Au₆RhBa₁₂(0001) surface in R3̄
functional: ML-r²SCAN
surface energy γ: 0.33 J m-2